Machine-learning estimates for materials that may not exist (not simulated directly)

We ran ML-r2SCAN+rVV10 on a-LaSiOxNy (La:Si = 64:36, O:N = 85:15) (remark: a learned potential made the glass) and found that its dens. is 5.31 g cm⁻³. When a-Sb0.14Te0.73Se0.13 is calculated with ML-r2SCAN+rVV10 (remark: a learned potential made the glass), the dens. is 5.70 g cm⁻³. When a-Al0.33P0.29Si0.23Mg0.15O1.83 is calculated with ML-r2SCAN+rVV10 (remark: a learned potential made the glass), the dens. is 2.59 g cm⁻³. When a-Y0.55Te0.45O1.725 is calculated with ML-r2SCAN+rVV10 (remark: a learned potential made the glass), the dens. is 5.33 g cm⁻³. When a-Nb0.64Ge0.14Ba0.14Zr0.08O2.18 is calculated with ML-r2SCAN+rVV10 (remark: a learned potential made the glass), the dens. is 4.60 g cm⁻³. We ran ML-DFT-r2SCAN on amorphous Fe0.69Si0.06B0.25 alloy (remark: a learned potential made the glass) and found that its dens. is 7.03 g cm⁻³. We ran ML-r2SCAN+rVV10 on a-Ge0.31P0.11Se0.23S0.35 (remark: a learned potential made the glass) and found that its dens. is 3.41 g cm⁻³. When a-Al0.45Ga0.28Zn0.27O1.365 is calculated with ML-r2SCAN+rVV10 (remark: a learned potential made the glass), the dens. is 4.26 g cm⁻³. We ran ML-r2SCAN+rVV10 on a-In0.08Ag0.06Te0.32Se0.54 (remark: a learned potential made the glass) and found that its dens. is 5.44 g cm⁻³. When a-Al0.69Nb0.15Ta0.13Si0.03O1.795 is calculated with ML-r2SCAN+rVV10 (remark: a learned potential made the glass), the dens. is 4.33 g cm⁻³. When a-In0.83Hf0.14Sn0.03O1.585 is calculated with ML-r2SCAN+rVV10 (remark: a learned potential made the glass), the dens. is 7.28 g cm⁻³. We ran ML-r2SCAN+rVV10 on a-SiBBaOxNy (Si:B:Ba = 46:44:10, O:N = 81:19) (remark: a learned potential made the glass) and found that its dens. is 2.64 g cm⁻³. We ran ML-r2SCAN+rVV10 on (Al2O3)0.408(TiO2)0.479(SrO)0.113 glass (remark: a learned potential made the glass) and found that its dens. is 3.56 g cm⁻³. We ran ML-r2SCAN+rVV10 on amorphous Zr61Bi39 oxide (remark: a learned potential made the glass) and found that its dens. is 6.78 g cm⁻³. When amorphous B74Ta26 oxide is calculated with ML-r2SCAN+rVV10 (remark: a learned potential made the glass), the dens. is 3.91 g cm⁻³. When a-Al0.79La0.21O1.5 is calculated with ML-r2SCAN+rVV10 (remark: a learned potential made the glass), the dens. is 4.01 g cm⁻³. When a-Si0.63K0.27P0.1O1.645 is calculated with ML-r2SCAN+rVV10 (remark: a learned potential made the glass), the dens. is 2.26 g cm⁻³. When a-Ti0.69Ta0.2Nb0.11O2.155 is calculated with ML-r2SCAN+rVV10 (remark: a learned potential made the glass), the dens. is 4.96 g cm⁻³. When amorphous Hf52Si38La10 oxynitride with 12% N is calculated with ML-r2SCAN+rVV10 (remark: a learned potential made the glass), the dens. is 6.58 g cm⁻³. We ran ML-DFT-r2SCAN on amorphous Co0.61Sc0.04B0.35 alloy (remark: a learned potential made the glass) and found that its dens. is 7.50 g cm⁻³. When a-Al0.56Te0.44O1.72 is calculated with ML-r2SCAN+rVV10 (remark: a learned potential made the glass), the dens. is 4.43 g cm⁻³. We ran ML-r2SCAN+rVV10 on amorphous Ta79Se17W4 oxide (remark: a learned potential made the glass) and found that its dens. is 6.83 g cm⁻³. We ran ML-r2SCAN+rVV10 on amorphous B86Ti14 oxide (remark: a learned potential made the glass) and found that its dens. is 2.17 g cm⁻³. We ran ML-r2SCAN+rVV10 on amorphous Zn34Ga34Hf18Si14 oxide (remark: a learned potential made the glass) and found that its dens. is 5.76 g cm⁻³.